At the ML-HSE level, Co(IrH4N2S)2(SIrN)2 (P-3m1) shows an ε_inf of 6.34.
At the ML-HSE06, on the structure from r2SCAN+U level, ZnNiGe2O6 (R3) shows an ε_inf of 3.98.
At the ML-HSE level, Mg2Sb2O7 (Fd-3m) shows an ε_inf of 3.50.
At the ML-r²SCAN level, LiLa2HO3 (Immm) shows an ε_inf of 5.00.
According to ML-HSE, PbBiHfO4Cl (P21/c) has an ε_inf of 4.75.
According to ML-HSE, Ga4As3P (P-43m) has an ε_inf of 10.2.
At the ML-r2SCANh level, YAg2AsSe4 (P2/m) shows an ε_inf of 14.6.
At the ML-HSE level, Sc4In2F15 (C2/c) shows an ε_inf of 2.78.
According to ML-HSE, CsMgAsO4·6H2O (Pmn2_1) has an ε_inf of 2.29.
According to ML-r2SCAN+U and HSE06, Ni6Sc2O9 (P-31m) has an ε_inf of 4.47.
According to ML-r2SCAN+U and HSE06, Cu3SnTa3O11 (R-3c) has an ε_inf of 5.23.
At the ML-PBEsol+U, on the structure from r2SCAN+rVV10 level, SrNb2Fe2O8 (R-3m) shows an ε_inf of 4.32.